Estimated by a model fitted to DFT

ScSi (010) [Cmcm] on ZnS (10-10) [P63mc] / surrogate r2SCAN+rVV10 (remark: this method failed a lab check: work of separation) / interface separation energy: 1.5 J/m²
LaRu2 (100) [Fd-3m] on Cr3C2 (001) [Pnma] / surrogate r2SCAN+rVV10 / interface separation energy: 4.02 J/m²
LaSe (100) [Fm-3m] on BeS (100) [F-43m] / surrogate r2SCAN+rVV10 (remark: this method failed a lab check: work of separation) / interface separation energy: 1.15 J/m²
Zr (0001) [P63/mmc] on Ir2Si (100) [Pnma] / surrogate r2SCAN+rVV10 / interface separation energy: 5.81 J/m²
VN (100) [Fm-3m] on ThRh3 (100) [Pm-3m] / surrogate r2SCAN+rVV10 / interface separation energy: 3.62 J/m²
Cu (001)/LaOCl (001) / surrogate r2SCAN+rVV10 (remark: this method failed a lab check: a work of adhesion's change between two substrates) / work of interfacial separation per unit area: 0.53 J/m²
TiAl (101) [P4/mmm] on Ru (10-10) [P63/mmc] / surrogate r2SCAN+rVV10 / interface separation energy: 5.17 J/m²
LiPb (10-11) [R-3m] on Ta6S (001) [C2/c] / surrogate r2SCAN+rVV10 / interface separation energy: 2.51 J/m²
Sr(111) on CoSi2(110) (fluorite structure) / surrogate r2SCAN+rVV10 (remark: this method has passed no lab check, and failed one on pairs that react) / work of interfacial separation per unit area: 2.11 J/m²
Al (100) [Fm-3m] on V (110) [Im-3m] / surrogate r2SCAN+rVV10 / interface separation energy: 3.98 J/m²
Ag3Sn (100) [Pmmn] on Ba3P4 (010) [Fdd2] / surrogate r2SCAN+rVV10 (remark: this method failed a lab check: work of separation) / interface separation energy: 0.86 J/m²
ZnSnF6 (01-12) [R-3] on MoSe2 (0001) [P63/mmc] / surrogate r2SCAN+rVV10 / interface separation energy: 0.22 J/m²
Be (10-10) [P63/mmc] on CdCN2 (01-12) [R-3m] / surrogate r2SCAN+rVV10 (remark: this method failed a lab check: work of separation) / interface separation energy: 1.27 J/m²
Cr (110) [Im-3m] on Fe4N (100) [Pm-3m] / surrogate r2SCAN+rVV10 / interface separation energy: 4.64 J/m²
ScGe (001) [Cmcm] on Mo3Si (100) [Pm-3n] / surrogate r2SCAN+rVV10 / interface separation energy: 3.61 J/m²
RbI (100) [Fm-3m] on GdAlO3 (100) [Pnma] / surrogate r2SCAN+rVV10 / interface separation energy: 0.42 J/m²